Machine-learning estimates, not calculations

With ML-r²SCAN+rVV10, we obtain for a film of IrAs3(110) on CuInSe2(110) a work of separation of 1.24 J/m².

With ML-r²SCAN+rVV10, we obtain for a film of ZnSiO3(100) on GdAlO3(110) a work of separation of 1.95 J/m².

Calculations on a film of Re(0001) on tetragonal GeO2(100) with ML-r²SCAN+rVV10 (remark: this method failed a lab check: work of separation) yield a work of separation of 1.75 J/m².

Calculations on NiAl(110) on TeO2(101) (paratellurite structure) with ML-r²SCAN+rVV10 (remark: this method failed a lab check: a work of adhesion's change between two substrates) yield a work of separation of 0.88 J/m².

Calculations on a film of MgGeP2(001) on FeSe2(101) with ML-r²SCAN+rVV10 yield a work of separation of 1.28 J/m².

With ML-r²SCAN+rVV10, we obtain for a film of Ag(111) on MnTe(10-10) (remark: this method failed a lab check: work of separation) a work of separation of 0.79 J/m².

With ML-r²SCAN+rVV10, we obtain for a film of SrAg5(11-21) on TaSb2(20-1) a work of separation of 1.58 J/m².

Calculations on a film of PdTe2(0001) on tetragonal GeO2(100) with ML-r²SCAN+rVV10 (remark: this method failed a lab check: work of separation) yield a work of separation of 0.29 J/m².

With ML-r²SCAN+rVV10, we obtain for a film of NbRu(111) on α-W(110) a work of separation of 5.27 J/m².

With ML-r²SCAN+rVV10, we obtain for Pm-3m YbIn(111) on I4/mmm Li2CN2(101) (remark: this method failed a lab check: work of separation) a work of separation of 0.68 J/m².

With ML-r²SCAN+rVV10, we obtain for Fm-3m ThSe(100) on Fm-3m ScS(100) a work of separation of 0.46 J/m².

With ML-r²SCAN+rVV10, we obtain for a film of Ga(001) on GeSe(001) (remark: this method failed a lab check: work of separation) a work of separation of 0.57 J/m².

Calculations on a film of Ir2P(100) on monoclinic Al2O3(100) with ML-r²SCAN+rVV10 (remark: this method failed a lab check: work of separation) yield a work of separation of 1.63 J/m².

With ML-r²SCAN+rVV10, we obtain for a film of YPd3(111) on TiGe2(010) a work of separation of 2.68 J/m².

With ML-r²SCAN+rVV10, we obtain for a film of Na(100) on Cs2HgO2(001) (remark: this method failed a lab check: work of separation) a work of separation of 0.55 J/m².

Calculations on a film of hexagonal NbN(10-10) on SrGa4(101) with ML-r²SCAN+rVV10 yield a work of separation of 1.32 J/m².

With ML-r²SCAN+rVV10, we obtain for a film of Lu(10-10) on Ta3N5(110) (remark: this method failed a lab check: work of separation) a work of separation of 3.89 J/m².

Calculations on a film of Bi(01-12) on SrCO3(101) with ML-r²SCAN+rVV10 (remark: this method failed a lab check: work of separation) yield a work of separation of 0.24 J/m².

Calculations on a film of Ru5Si3(010) on LaAsTe(100) with ML-r²SCAN+rVV10 (remark: this method failed a lab check: work of separation) yield a work of separation of 1.83 J/m².

With ML-r²SCAN+rVV10, we obtain for a film of α-W(100) on Ca2AsI(10-14) (remark: this method failed a lab check: work of separation) a work of separation of 1.63 J/m².

Calculations on a film of NiTe2(0001) on Si(110) with ML-r²SCAN+rVV10 (remark: this method failed a lab check: work of separation) yield a work of separation of 1.09 J/m².

With ML-r²SCAN+rVV10, we obtain for a film of Mo2GaC(10-10) on CuInO2(01-12) (remark: this method failed a lab check: work of separation) a work of separation of 1.05 J/m².

With ML-r²SCAN+rVV10, we obtain for a film of In(110) on fcc Co(111) a work of separation of 2.29 J/m².

With ML-r²SCAN+rVV10, we obtain for Pnma CaTiO3(010) on P4/nmm BiOBr(001) a work of separation of 0.46 J/m².